| crystal | functional | interface energy [J/m²] |
|---|---|---|
| ErBi/InGaAs$_{2}$(110) interface | ML-r2SCAN | -0.2 |
| Sc$_{5}$Pb$_{3}$/Ga$_{2}$AsSb(110) interface | ML-r2SCAN | -0.8 |
| ZrOs/c-BN(110) interface | ML-r2SCAN | 3.1 |
| Y/diamond(111) interface | ML-r2SCAN | 1.8 |
| Eu/N-terminated diamond(100) interface | ML-r2SCAN | 1.0 |
| Tm/ZnS(110) interface | ML-r2SCAN | -4.3 |
| HfRh$_{3}$/GaN(0001) interface | ML-r2SCAN | 1.4 |
| Sc$_{2}$Pt/InGaAs$_{2}$(001) interface | ML-r2SCAN | -0.6 |
| HfZn2 on CdS(000-1) | ML-r2SCAN | -0.5 |
| Co$_{2}$P/Ge(111) interface | ML-r2SCAN | 1.1 |
| NbN/BAs(110) interface | ML-r2SCAN | 1.0 |
| Ir/AlGaN$_{2}$(000$\bar{1}$) interface | ML-r2SCAN | 1.8 |
| Au2Pb on α-Ga2O3(0001) | ML-r2SCAN | 1.0 |
| LaIr$_{5}$/AlGaAs$_{2}$(001) interface | ML-r2SCAN | -0.5 |
| VNi$_{3}$/CdZnTe$_{2}$(001) interface | ML-r2SCAN | 1.2 |
| NiSb/InAs(100) interface | ML-r2SCAN | 0.8 |